According to ML-r2SCAN+rVV10 with HSE06 band edges, Pbcn Mo2C(010) on Pnma ThS2(100) (remark: this method failed a lab check) has an n-type Schottky barrier height of -0.01 eV.